About these data: all values are estimated by a machine-learned model of the named method and are neither calculated nor measured. Some random noise has been added.

Method: ML-HSE06 hybrid DFT; property: complex binding energy (positive if bound) for neutral pair from neutral constituents; structure: the B_i–S_i pair in cubic dicopper oxide (Pn-3m); value: 2.7 eV.
The ML-r2SCAN meta-GGA value of the interface segregation energy (referenced to the dopant inside the semiconductor, negative if the best interface site attracts it) for the iron interstitial at the interface of Rh₂Ge (Co2Si type) on Ge(111) (remark: an idealized interface) is about -2.0 eV.
For the W(110)/B-ended Mo₂B(001) boundary decorated with 6.5e14 atoms/cm² of boron (remark: this method has passed no lab check, and failed one on pairs that react), ML-r2SCAN+rVV10 gives the work of separation (relaxed, with the impurity staying on whichever surface gives the lower energy) as 5.42 J/m².
Within ML-HSE06 hybrid DFT, the total cluster binding energy for a cluster of three Mg and one Te substituted next to a vacancy in germanium (remark: all defects neutral) comes to about 5.41 eV.
Within the ML-HSE06 hybrid DFT approximation, the incremental interstitial binding energy for the defect in Si made by adding the carbon interstitial to a vacancy decorated with four As on adjacent substitutional sites (remark: all defects neutral) takes the value 0.30 eV.
For the Fe_i defect at the SiGe(001) face beneath a layer of YSi (remark: an idealized interface), the ML-r2SCAN meta-GGA best-site segregation energy is -2.7 eV.
For reference, the ML-r2SCAN meta-GGA work of separation after relaxation for ZnWO₄(010) covered first with 5.5e14 sulfur atoms per square centimetre and then with Sn(100) (remark: not checked against measurements) is 0.2 J/m².
For a zirconium-for-aluminum substitution paired with interstitial niobium in rhombohedral lanthanum aluminum oxide (R-3c, #167), the ML-HSE06 hybrid DFT binding energy (positive if they attract) (between neutral defects) is about 0.8 eV.
Applied to a layer of Pb(001) on a substrate of Ti₂N(111) with 1.4e15 atoms/cm² of magnesium sandwiched between them (remark: this method has passed no lab check, and failed one on pairs that react), ML-r2SCAN+rVV10 gives the work of separation (relaxed, with the impurity staying on whichever surface gives the lower energy) as 1.4 J/m².
For a Cr–Li defect pair (Cr$_{Ge}$–Li$_{Ge}$) in zinc-blende SiGe (compositionally ordered alloy), the E$_b$ (neutral pair from neutral constituents, positive means attraction) at the ML-HSE06 hybrid DFT level of theory is 0.8 eV.
For the work of separation (relaxed, with the impurity staying on whichever surface gives the lower energy) of the W(110)/Nb₂O₅(111) boundary decorated with 3.0e14 hydrogen atoms per square centimetre (remark: this method failed a lab check: a work of adhesion's change between two substrates), ML-r2SCAN+rVV10 yields 1.46 J/m².
We consider Sr-ended SrZrO₃(101) coated with Mo(110), with 3.0 atoms/nm² of sulfur at the boundary (remark: this method failed a lab check: a work of adhesion's change between two substrates), for which the ML-r2SCAN+rVV10 relaxed work of separation (cost per unit area of detaching the film, with the impurity on the more favourable face) is 0.65 J/m².
